Crystal & Theory & Remark & Formation energy [eV/atom] \\
\hline
glassy Al$_{0.67}$Y$_{0.17}$Si$_{0.16}$O$_{0.81}$N$_{0.52}$ & ML-r²SCAN+rVV10 & a learned potential made the glass & -2.51 \\
amorphous Zr40B60 & ML-DFT-r2SCAN & a learned potential made the glass & -0.55 \\
melt-quenched amorphous Ta$_{85}$P$_{15}$ & ML-DFT-r2SCAN & a learned potential made the glass & -0.15 \\
glassy As$_{42}$Se$_{39}$Ge$_{19}$ & ML-r²SCAN+rVV10 & a learned potential made the glass & -0.04 \\
glassy B$_{80}$H$_{10}$O$_5$Si$_5$ (ρ = 2.412 g/cm³) & ML-r²SCAN+rVV10 & a learned potential made the glass & 0.04 \\
glassy La$_2$O$_3$-Nb$_2$O$_5$-ZrO$_2$-Bi$_2$O$_3$ (32.5 mol% La$_2$O$_3$, 23.3 mol% Nb$_2$O$_5$ and 10.8 mol% Bi$_2$O$_3$, balance ZrO$_2$) & ML-r²SCAN+rVV10 & a learned potential made the glass & -3.23 \\
glassy WO$_3$-doped HfO$_2$ (9 mol% WO$_3$) & ML-r²SCAN+rVV10 & a learned potential made the glass & -3.54 \\
glassy Al$_2$O$_3$-GeO$_2$-B$_2$O$_3$ (29.6 mol% Al$_2$O$_3$ and 18.5 mol% B$_2$O$_3$, balance GeO$_2$) & ML-r²SCAN+rVV10 & a learned potential made the glass & -2.43 \\